Estimates, from a fitted model

Columns: ML-estimated bandgap [eV]; ML-estimated atomic volume [Å³]; ML-estimated static dielectric constant; ML-estimated Debye temperature θ_D [K]
Cu5Pr2B8As2O25, 2.89 10.7 8 500
MgGe0.97Sn0.03P2 (I-42d, tetragonal), 2.05 22 11 400
Pt3PO5F (P21/c, monoclinic), 2.10 12.6 8 270
InKTe3O8, 3.97 16.8 15 240
BaAg2SiS4 (I222), 2.38 23 11 220
Ba0.46Sr0.54TiO3 (barium strontium titanium oxide), 3.37 12.3 651 470
CsAg2Te0.96O0.04S6, 2.09 26 11 170
CoO4Y2 (I4cm), 2.90 12.8 16 460